# Predictions of a model fitted to DFT for materials that may not exist

## Ta3V4C5As3 in P3m1
ML-DFT-r2SCAN results
C11: 390 GPa